# Machine-learning estimates for known or invented materials (not first-principles results)

Calculations on LaNbO4 in No. 13 (at T = 300 K) with ML-DFT (r2SCAN) yield a kL (no isotope scattering) of 5.5 W/mK.

With ML-HSE06 + spin-orbit coupling, we obtain for the Si/Al0.9375In0.0625P interface grown on In0.35Ga0.65As(110) (remark: this method failed a lab check) an Ev(Si) - Ev(In0.0625Al0.9375P) of 0.69 eV.

With ML-GW (G0W0 from r²SCAN), we obtain for Al5As6Sb4Tl5 in No. 122 a predicted band gap of 0.66 eV.

Calculations on CuInMg2Se4 in No. 31 with ML-DFT (r2SCAN) yield an ε∞ (r2SCAN) of 6.19.

Calculations on Bi3AlO6 in Cmc21 with ML-DFT (r2SCAN) (remark: without LO-TO splitting) yield a highest Γ-point phonon frequency of 747 1/cm.

With ML-DFT (r2SCAN), we obtain for GdLaPt6Ra3Si2 in No. 160 a K0 of 66 GPa.

With ML-DFT (r2SCAN), we obtain for the Ge3Li3O14Si2Ta (110) surface in No. 1 an E_surf of 1.09 J/m².

With ML-r²SCAN+rVV10, we obtain for cubic SrMg (100) on PbFCl-type LaSF (001) (remark: this method failed a lab check) a W_sep of 1.03 J/m².

With ML-DFT (r2SCAN), we obtain for B12La3O24Tb in No. 5 an electron effective mass m* of 41 m_0.

With ML-r²SCAN+rVV10, we obtain for cubic YMg (100) on tetragonal SnF4 (001), lattice match 2 (remark: this method failed a lab check) a W_sep of 5.20 J/m².

With ML-DFT (r2SCAN), we obtain for Pd6Au2Ga in P42/mnm a heat of formation of -0.26 eV per atom.

With ML-DFT (r2SCAN), we obtain for Gd4O30Ra3Te3Ti6 in No. 14 a heat of formation of -2.91 eV per atom.

With ML-DFT (r2SCAN), we obtain for CoCuMnO4 in No. 74 a Drude plasma energy ħΩ_p of 0.82 eV.

Calculations on Na2NbRbSe4 in No. 121 with ML-r²SCAN+rVV10 yield a hole effective mass of 1.66 m_0.

Calculations on Ti3Pt on a Ga2AsSb (110) substrate with ML-DFT (r2SCAN) yield an interface energy of 0.27 J/m².

With ML-r²SCAN+rVV10, we obtain for amorphous Ge23As35Se42 (remark: a learned potential made the glass) a formation energy E_f of -0.06 eV per atom.

Calculations on selenium vacancy diffusion in Ba4BiSe3 in No. 221 (path: the easiest) with ML-r²SCAN+rVV10 on a learned potential's paths yield an activation energy for migration of 1.46 eV.

Calculations on Ba4Ga4Pt4SrZn in No. 107 with ML-DFT (r2SCAN) yield a predicted band gap of 0.00 eV.

With ML-r²SCAN+rVV10, we obtain for the BaSe4V (10-1) surface in No. 14 an ionization energy of 4.78 eV.

With ML-r²SCAN+rVV10, we obtain for the Cr (110)/Sr-terminated SrSnO3 (010) (orthorhombic perovskite type) interface (remark: this method failed a lab check) a W_sep of 1.22 J/m².

Calculations on the Cu16HgO24Sr7 (112) surface in No. 25 (from the bulk band edges) with ML-hybrid DFT (HSE06) yield an ionization energy of 5.46 eV.

With ML-hybrid DFT (HSE06), we obtain for Mg on Cu's site in KCuS in Pnma (remark: further charges may be stable) a (+1/0) level relative to the valence band maximum of 1.99 eV.

Calculations on the MoRh (101) surface in No. 51 with ML-DFT (r2SCAN) yield an E_surf of 2.85 J/m².

With ML-r²SCAN+rVV10, we obtain for a-Se0.59Nb0.37As0.04 (remark: a learned potential made the glass) a ρ of 5.37 g/cm³.

With ML-hybrid DFT (HSE06), we obtain for the Ca8F9H7O7 (20-1) surface in No. 12 (from the bulk band edges) an ionization energy of 7.20 eV.

With ML-DFT (r2SCAN), we obtain for Ca2Na3O6Sb in No. 70 a K0 of 87 GPa.

With an ML model of a dielectric-dependent hybrid + spin-orbit coupling, we obtain for the Y0.5Bi0.5Al0.5Lu0.5O3/Ca0.5Pb0.5Sn0.5Ti0.5O3 interface grown on NdGaO3(001) (remark: this method failed a lab check) an Ev(Y0.5Bi0.5Al0.5Lu0.5O3) - Ev(Ca0.5Pb0.5Sn0.5Ti0.5O3) of 0.05 eV.

With ML-hybrid DFT (HSE06), we obtain for Cs2GaReN4 in I-4 a predicted band gap of 2.82 eV.

With ML-DFT (r2SCAN), we obtain for F6IrNa in No. 12 a hole effective mass of 22.0 m_0.

With ML-DFT (r2SCAN), we obtain for the (112) surface of KCuHfSeS2 in Cmcm an ionization energy of 4.48 eV.

Calculations on Mg4Pt4Sr4TiY in No. 136 with ML-DFT (r2SCAN) yield a K0 of 52 GPa.

With ML-r²SCAN+rVV10, we obtain for I4RbSc in No. 14 a hole effective mass of 2.09 m_0.